Estimates, from a fitted model

# ML-estimated modulus of compression [gigapascals]; ML-estimated melting point [K]; ML-estimated Debye temperature [kelvin]; ML-estimated formation enthalpy per atom [eV/atom]; ML-estimated total thermal conductivity [W m⁻¹ K⁻¹]
Bi1 O8 P2 Tb1 is 96 1500 390 -2.7 2.0
cubic cerium dodecaboride (CeB12) (Fm-3m, No. 225) is 224 2500 970 -0.37 44
Ca1 Ge2 Nd2 O8 is 117 1900 410 -3.0 2.1
Br9 K2 Pd1 Sb1 is 12.5 550 120 -1.0 0.58
Co1 Fe1 Mo1 Ru1 is 245 1700 440 -0.02 31
CsEuO2 is 70 1800 250 -2.7 2.6
Sb2 Sr1 is 32.9 1200 200 -0.70 1.3
As1 W1 is 197 1900 370 -0.11 11
Cl10 Cs3 Dy1 Mg3 Se1 is 23.7 920 200 -2.3 0.52
Br9 Cs3 In2 is 11.8 810 120 -1.6 0.44
EuSeF is 76 1600 250 -3.0 2.2
Ba4 Ce3 O10 is 99 2100 350 -3.5 2.6
cubic Mg1 O9 Ta2 Zr3 (Pm-3m, No. 221) is 180 2100 490 -3.2 3.1
SmAl3AsP3 is 77 1800 390 -0.9 3.8
P2 S7 Ti1 is 12.4 740 210 -0.64 2.0
O2 Ti6 Y3 is 109 1700 380 -1.2 4.6